Within ML-r2SCAN+rVV10, an orthorhombic Si2N2O (010)/rhombohedral RbSmSe2 (10-14) stack is found to have a shortest nearest-neighbour distance across the interface of 2.27 Å. Within ML-r2SCAN+rVV10, a cubic Mg3NF3 (100)/orthorhombic BaZnOS (011) stack, fit 2 is found to have a shortest nearest-neighbour distance across the interface of 2.06 Å. Within ML-r2SCAN+rVV10, a cubic MgS (100)/SiO2 (001) (P4_12_12) stack, fit 2 is found to have a shortest nearest-neighbour distance across the interface of 1.89 Å. Within ML-r2SCAN+rVV10, R-3m SrZrN2(10-14) on I-43d Sc4C3(100) is found to have a shortest nearest-neighbour distance across the interface of 2.05 Å. a cubic Bi12GeO20 (110)/tetragonal Ba2TiSi2O8 (110) stack was studied in ML-r2SCAN+rVV10, where its shortest nearest-neighbour distance across the interface equals 2.04 Å. a monoclinic Ta2O5 (100)/orthorhombic BaZnF4 (110) stack was studied in ML-r2SCAN+rVV10, where its shortest nearest-neighbour distance across the interface equals 1.99 Å. an orthorhombic CaAg (001)/tetragonal SnO2 (100) stack, fit 2 was studied in ML-r2SCAN+rVV10, where its shortest nearest-neighbour distance across the interface equals 2.11 Å. Within ML-r2SCAN+rVV10, a tetragonal Cs2HgO2 (110)/cubic Ge (100) stack is found to have a shortest nearest-neighbour distance across the interface of 1.86 Å. I4/mmm Dy2O2Te(101) on C2/m Lu2Si2O7(110) was studied in ML-r2SCAN+rVV10, where its shortest nearest-neighbour distance across the interface equals 2.15 Å. Within ML-r2SCAN+rVV10, a cubic V3Sn (100)/cubic ScNiBi (110) stack is found to have a shortest nearest-neighbour distance across the interface of 2.44 Å. Fm-3m SnTe(110) on P-1 HfZrO4(001) [baddeleyite (001)] was studied in ML-r2SCAN+rVV10, where its shortest nearest-neighbour distance across the interface equals 2.19 Å. Fm-3m Ac(100) on Amm2 BaTiO3(100) was studied in ML-r2SCAN+rVV10, where its shortest nearest-neighbour distance across the interface equals 2.55 Å. P42/mnm MgF2(110) on R3m InSe(0001) was studied in ML-r2SCAN+rVV10, where its shortest nearest-neighbour distance across the interface equals 2.99 Å. a tetragonal ZnSnP2 (100)/tetragonal BiOF (001) stack was studied in ML-r2SCAN+rVV10, where its shortest nearest-neighbour distance across the interface equals 2.09 Å. P-3m1 CaO2H2(0001) on Fm-3m Li2S(111) was studied in ML-r2SCAN+rVV10, where its shortest nearest-neighbour distance across the interface equals 1.93 Å. Within ML-r2SCAN+rVV10, a cubic Cu3TaTe4 (100)/cubic TbMg (100) stack, fit 2 is found to have a shortest nearest-neighbour distance across the interface of 2.65 Å. Within ML-r2SCAN+rVV10, a cubic TbZn (110)/tetragonal HgCdTe2 (001) [zincblende (100)] stack is found to have a shortest nearest-neighbour distance across the interface of 2.71 Å. a HfO2 (100) (Pca2_1)/cubic Li2O (111) stack was studied in ML-r2SCAN+rVV10, where its shortest nearest-neighbour distance across the interface equals 1.83 Å. Within ML-r2SCAN+rVV10, a hexagonal Na3Sb (10-10)/tetragonal Ba2ZrS4 (001) stack is found to have a shortest nearest-neighbour distance across the interface of 2.71 Å. Within ML-r2SCAN+rVV10, a cubic LiF (100)/orthorhombic Ba3GeO (010) stack is found to have a shortest nearest-neighbour distance across the interface of 1.99 Å. a trigonal PtS2 (0001)/trigonal La2O3 (0001) stack was studied in ML-r2SCAN+rVV10, where its shortest nearest-neighbour distance across the interface equals 3.04 Å. Within ML-r2SCAN+rVV10, a tetragonal Sn (110)/trigonal SrMg2As2 (10-11) stack is found to have a shortest nearest-neighbour distance across the interface of 2.80 Å. Within ML-r2SCAN+rVV10, a cubic TaIr3 (110)/hexagonal CdSe (10-10) stack is found to have a shortest nearest-neighbour distance across the interface of 2.49 Å. Within ML-r2SCAN+rVV10, a hexagonal AlB2 (0001)/hexagonal BaAg5 (0001) stack is found to have a shortest nearest-neighbour distance across the interface of 2.45 Å. an orthorhombic SrBi2Ta2O9 (100)/tetragonal TiSb2 (112) stack was studied in ML-r2SCAN+rVV10, where its shortest nearest-neighbour distance across the interface equals 1.89 Å. a cubic Ge (100)/monoclinic HfSe3 (101) stack was studied in ML-r2SCAN+rVV10, where its shortest nearest-neighbour distance across the interface equals 2.43 Å. a cubic YZn (100)/cubic SrTiO3 (100) stack, fit 2 was studied in ML-r2SCAN+rVV10, where its shortest nearest-neighbour distance across the interface equals 2.30 Å. Within ML-r2SCAN+rVV10, Cmcm TiSi2(010) on R-3m NaScO2(10-14) is found to have a shortest nearest-neighbour distance across the interface of 1.99 Å. Within ML-r2SCAN+rVV10, I-42m Zr3GeO8(001) on Fd-3m LaMg2(111) is found to have a shortest nearest-neighbour distance across the interface of 2.05 Å. a rhombohedral Bi (01-12)/cubic LaSe (100) stack was studied in ML-r2SCAN+rVV10, where its shortest nearest-neighbour distance across the interface equals 3.34 Å. Within ML-r2SCAN+rVV10, a hexagonal V2AlC (0001)/tetragonal InGaP2 (100) [zincblende (110)] stack is found to have a shortest nearest-neighbour distance across the interface of 2.28 Å. P63/mmc PtSb(10-11) on I-4 InPS4(100) was studied in ML-r2SCAN+rVV10, where its shortest nearest-neighbour distance across the interface equals 2.25 Å.